Surrogate-model predictions

We ran estimated r²SCAN+rVV10 on a CsCl-type NdZn(100)/orthorhombic K2S3(010) junction (remark: this method failed a lab check: work of separation) and found that its work of separation is 2.38 J m⁻².
When Fm-3m Au(111) on Pnma CuSbS2(100) is calculated with estimated r²SCAN+rVV10 (remark: this method failed a lab check: work of separation), the work of separation is 1.01 J m⁻².
We ran estimated r²SCAN+rVV10 on P213 RhSi(110) on P-3m1 Co2AlSi2(11-20) and found that its work of separation is 3.34 J m⁻².
When a tetragonal TiAl3(001)/orthorhombic YGe3(021) junction is calculated with estimated r²SCAN+rVV10, the work of separation is 2.66 J m⁻².
When Pt3Sn(111)/β-YF3-structured YF3(001) is calculated with estimated r²SCAN+rVV10 (remark: this method failed a lab check: a work of adhesion's change between two substrates), the work of separation is 0.63 J m⁻².
We ran estimated r²SCAN+rVV10 on a cubic LaRh2(111)/tetragonal Rb2CaH4(001) junction (remark: this method failed a lab check: work of separation) and found that its work of separation is 0.89 J m⁻².
We ran estimated r²SCAN+rVV10 on P-3m1 MgAl2C2(0001) on P3121 GeO2(10-10) and found that its work of separation is 2.46 J m⁻².
We ran estimated r²SCAN+rVV10 on a cubic Si(111)/tetragonal Sm2O2Te(101) junction and found that its work of separation is 1.38 J m⁻².
We ran estimated r²SCAN+rVV10 on a C15 MgCu2(110)/anti-Ruddlesden–Popper Ca4Bi2O(001) junction (remark: this method failed a lab check: work of separation) and found that its work of separation is 1.31 J m⁻².
When P6/mmm ThIr5(11-21) on P6/mmm LaZn5(11-21) is calculated with estimated r²SCAN+rVV10, the work of separation is 4.28 J m⁻².
We ran estimated r²SCAN+rVV10 on an orthorhombic W2C(111)/rhombohedral PdCoO2(01-15) junction and found that its work of separation is 3.99 J m⁻².
We ran estimated r²SCAN+rVV10 on a cubic LaMg2(111)/cubic CuI(110) junction (remark: this method failed a lab check: work of separation) and found that its work of separation is 1.39 J m⁻².
We ran estimated r²SCAN+rVV10 on Im-3m V(110) on R-3m Ge4As2Te7(0001) (remark: this method failed a lab check: work of separation) and found that its work of separation is 2.26 J m⁻².
We ran estimated r²SCAN+rVV10 on an orthorhombic Pd3S(001)/cubic TaN(100) junction and found that its work of separation is 2.3 J m⁻².
We ran estimated r²SCAN+rVV10 on a rhombohedral PdCoO2(0001)/cubic SnTe(111) junction (remark: this method failed a lab check: work of separation) and found that its work of separation is 2.76 J m⁻².
When a body-centered tetragonal In(101)/cubic BAs(111)A junction is calculated with estimated r²SCAN+rVV10 (remark: this method failed a lab check: work of separation), the work of separation is 1.56 J m⁻².
We ran estimated r²SCAN+rVV10 on an α-CdP2(100)/tetragonal Ba2CaWO6(001) junction and found that its work of separation is 0.71 J m⁻².
When Fm-3m Ag(100) on P-421m BaTe3(101) is calculated with estimated r²SCAN+rVV10 (remark: this method failed a lab check: work of separation), the work of separation is 1.05 J m⁻².
We ran estimated r²SCAN+rVV10 on an orthorhombic Ni2Ge(100)/orthorhombic Ag2BaSnSe4(001) junction (remark: this method failed a lab check: work of separation) and found that its work of separation is 1.1 J m⁻².
When a D0a TaNi3(010)/cubic CoSi(100) junction is calculated with estimated r²SCAN+rVV10, the work of separation is 4.87 J m⁻².
We ran estimated r²SCAN+rVV10 on Ag(111)/monazite-structured LaPO4(010) (remark: this method failed a lab check: a work of adhesion's change between two substrates) and found that its work of separation is 0.51 J m⁻².
When I4/mmm TaNi2(001) on Im-3m W(110) is calculated with estimated r²SCAN+rVV10, the work of separation is 5.03 J m⁻².
We ran estimated r²SCAN+rVV10 on a hexagonal Nb2GaC(0001)/tetragonal Nb4O5(100) junction and found that its work of separation is 3.72 J m⁻².
When a trigonal Ti3O(0001)/orthorhombic Cu2SnTe3(010) junction is calculated with estimated r²SCAN+rVV10, the work of separation is 2.49 J m⁻².